A fitted model's guesses for materials that may not exist (not first-principles results):

ML-r2SCAN predicts that triclinic Ca$_{2}$CuP$_{2}$O$_{8}$ [P$\bar{1}$, #2] has a formation enthalpy of -2.67 eV atom⁻¹.
ML-r2SCAN predicts that triclinic Au$_{5}$Sn$_{5}$Al$_{2}$Sr$_{2}$ [P1, #1] has a formation enthalpy of -0.46 eV atom⁻¹.
ML-r2SCAN+D4 gives orthorhombic Ge$_{2}$Po [Cmcm, #63] a formation enthalpy of 0.13 eV atom⁻¹.
ML-r2SCAN gives rhombohedral KPO$_{2}$NH [R$\bar{3}$, #148] a formation enthalpy of -1.69 eV atom⁻¹.